None of the values below was calculated or measured; each is a machine-learned estimate of what the named method would yield. Some random noise has been added.

[surrogate r2SCAN] The dopant segregation energy (positive if the dopant prefers the semiconductor interior to every interface site) for the NbH2 (relaxed from COD 9009022)/Si(110) interface with interstitial Fe (remark: an idealized interface) is about -2.0 eV.
In surrogate r2SCAN, the interface segregation energy associated with the Ge-on-Si substitution at an interface site in the amorphous TaYO4/Si(001) stack (remark: an idealized interface; a learned potential made the glass) is -0.3 eV.
Density functional theory with surrogate r2SCAN puts the energy of segregation (dopant at the optimal interface site minus dopant in the semiconductor) for an interstitial S atom at the interface between CuTe (relaxed from COD 1526237) and Si(110) (remark: an idealized interface) at -2.6 eV.
Entry for one Fe atom in an interstitial position placed at the Pt2Ge-on-Si(111) interface (remark: an idealized interface): surrogate r2SCAN bulk-to-interface transfer energy (dopant energy at the best interface site minus that in the semiconductor) = -1.7 eV.
We report the surrogate r2SCAN dopant segregation energy for a substitutional Ge atom in the interfacial region of VCoSi/Si(111) (remark: an idealized interface) as 0.2 eV.
The surrogate r2SCAN prediction for the dopant segregation energy (positive if the dopant prefers the semiconductor interior to every interface site) of an interface between CuAl (relaxed from COD 9017528) and SiGe(110) containing Sb on a host lattice site (remark: an idealized interface) is -1.1 eV.
For the Pt interstitial at the interface between Cu2As (relaxed from COD 1527863) and Si(001) (remark: an idealized interface), we find the surrogate r2SCAN interface segregation energy to be -1.20 eV.
Note on Sn occupying one Ge site at the buried interface of PdGe (MnP type)-covered Ge(111) (remark: an idealized interface): best-site segregation energy with surrogate r2SCAN is -0.7 eV.
Going by surrogate r2SCAN, the bulk-to-interface transfer energy (dopant energy at the best interface site minus that in the semiconductor) for B on a host lattice site at the boundary between Si(111) and a film of PdCu3 (remark: an idealized interface) should be -1.0 eV.
Surrogate r2SCAN predicts the interfacial dopant segregation energy for the PdGa (relaxed from COD 8103055)/Si(111) interface with an extra C atom between lattice sites (remark: an idealized interface) to be about -2.4 eV.
For the minimum segregation energy (interface minus semiconductor interior, at the most favourable site) of an interface between Cd and Si(001) containing Fe at an interstitial site (remark: an idealized interface), surrogate r2SCAN yields -0.3 eV.
[surrogate r2SCAN] The segregation energy (negative when the best interface site is more stable than a site inside the semiconductor) for interstitial Li placed at the Er-on-Si(111) interface (remark: an idealized interface) is about -0.26 eV.
The segregation energy for interstitial Ti sitting between the Pt3Si film and the Ge(111) surface (remark: an idealized interface), according to surrogate r2SCAN, is -3.4 eV.
For the Pd interstitial at the interface that Si(001) forms with amorphous La0.8Si0.2O1.6 (remark: an idealized interface; a learned potential made the glass), the interface segregation energy (lowest-energy interface site minus semiconductor bulk site) expected from surrogate r2SCAN is about 0.1 eV.
